{"formula": "amorphous Se-Te-As-Ge (21 at.% Te, 19 at.% As and 8 at.% Ge, balance Se)", "xc": "ML-r²SCAN+D3", "remark": "a learned potential made the glass", "predicted electronic gap not counting tail states [eV]": 1.43}
{"formula": "amorphous Te-Se-Si-Ge (18 at.% Se, 7 at.% Si and 6 at.% Ge, balance Te)", "xc": "ML-r²SCAN+D3", "remark": "a learned potential made the glass", "predicted electronic gap not counting tail states [eV]": 1.06}
{"formula": "amorphous As87Ta13 oxide", "xc": "ML-r²SCAN", "remark": "a learned potential made the glass", "predicted band gap E_g including band-tail states [eV]": 3.29}
{"formula": "amorphous Se-Si-Sb (17 at.% Si and 11 at.% Sb, balance Se)", "xc": "ML-HSE06", "remark": "a learned potential made the glass", "predicted electronic gap not counting tail states [eV]": 2.28}
{"formula": "amorphous Sb53Al38Ta9 oxynitride with 35% N", "xc": "ML-r²SCAN", "remark": "a learned potential made the glass", "predicted band gap E_g including band-tail states [eV]": 2.21}
{"formula": "amorphous silicon magnesium oxide (Mg/(Si+Mg) = 0.36)", "xc": "ML-r²SCAN", "remark": "a learned potential made the glass", "predicted band gap E_g including band-tail states [eV]": 4.35}
{"formula": "amorphous S-Ge-As-Si (20 at.% Ge, 15 at.% As and 10 at.% Si, balance S)", "xc": "ML-r²SCAN+D3", "remark": "a learned potential made the glass", "predicted electronic gap not counting tail states [eV]": 2.08}
{"formula": "amorphous Te-Ge (12 at.% Ge, balance Te)", "xc": "ML-HSE06", "remark": "a learned potential made the glass", "predicted electronic gap not counting tail states [eV]": 1.19}
{"formula": "amorphous La51Al49 oxide", "xc": "ML-HSE06", "remark": "a learned potential made the glass", "predicted band gap E_g including band-tail states [eV]": 5.10}
{"formula": "amorphous Te-Ge-Ga (38 at.% Ge and 8 at.% Ga, balance Te)", "xc": "ML-HSE06", "remark": "a learned potential made the glass", "predicted electronic gap not counting tail states [eV]": 1.29}
{"formula": "amorphous Si71Al17Ti12 oxide", "xc": "ML-r²SCAN", "remark": "a learned potential made the glass", "predicted band gap E_g including band-tail states [eV]": 3.30}
{"formula": "amorphous Al-Sc-O (cation ratio Al:Sc = 93:7)", "xc": "ML-HSE06", "remark": "a learned potential made the glass", "predicted band gap E_g including band-tail states [eV]": 5.28}
{"formula": "amorphous magnesium aluminum silicon oxide (Al/(Mg+Al+Si) = 0.36, Si/(Mg+Al+Si) = 0.27)", "xc": "ML-r²SCAN", "remark": "a learned potential made the glass", "predicted band gap E_g including band-tail states [eV]": 4.09}
{"formula": "amorphous YSiLaON (23.8 at.% Y, 11.5 at.% Si, 5.8 at.% La, 41.8 at.% O and 17.1 at.% N)", "xc": "ML-HSE06", "remark": "a learned potential made the glass", "predicted band gap E_g including band-tail states [eV]": 3.92}
{"formula": "amorphous Sb-As-Se-Ge-Te (26 at.% As, 25 at.% Se, 9 at.% Ge and 9 at.% Te, balance Sb)", "xc": "ML-HSE06", "remark": "a learned potential made the glass", "predicted electronic gap not counting tail states [eV]": 1.48}
{"formula": "amorphous YSiLaON (24.6 at.% Y, 11.3 at.% Si, 4.4 at.% La, 46.5 at.% O and 13.1 at.% N)", "xc": "ML-r²SCAN", "remark": "a learned potential made the glass", "predicted band gap E_g including band-tail states [eV]": 3.27}
{"formula": "amorphous Ge44As7Se49", "xc": "ML-r²SCAN+D3", "remark": "a learned potential made the glass", "predicted electronic gap not counting tail states [eV]": 1.48}
{"formula": "amorphous Al60Ge30La10 oxynitride with 10% N", "xc": "ML-r²SCAN", "remark": "a learned potential made the glass", "predicted band gap E_g including band-tail states [eV]": 3.31}
{"formula": "amorphous Si82Mg16La2 oxide", "xc": "ML-r²SCAN", "remark": "a learned potential made the glass", "predicted band gap E_g including band-tail states [eV]": 4.50}
{"formula": "amorphous silicon yttrium oxide (Si0.97Y0.03O1.985)", "xc": "ML-HSE06", "remark": "a learned potential made the glass", "predicted band gap E_g including band-tail states [eV]": 6.26}
{"formula": "amorphous Si45Y45Al10 oxide", "xc": "ML-HSE06", "remark": "a learned potential made the glass", "predicted band gap E_g including band-tail states [eV]": 5.68}
{"formula": "amorphous Al60Ta28Si12 oxide", "xc": "ML-r²SCAN", "remark": "a learned potential made the glass", "predicted band gap E_g including band-tail states [eV]": 3.87}
{"formula": "amorphous Ti70Si30 oxynitride with 40% N", "xc": "ML-HSE06", "remark": "a learned potential made the glass", "predicted band gap E_g including band-tail states [eV]": 2.78}
{"formula": "amorphous Si19Sb7Te74", "xc": "ML-r²SCAN+D3", "remark": "a learned potential made the glass", "predicted electronic gap not counting tail states [eV]": 1.14}